# Output of a DFT surrogate for real and hypothetical materials (not calculations)

When a CdPb gate electrode on a-HfSiO4 is calculated with ML-r2SCAN (remark: a learned potential made the glass), the unrelaxed work of separation is 0.2 J/m².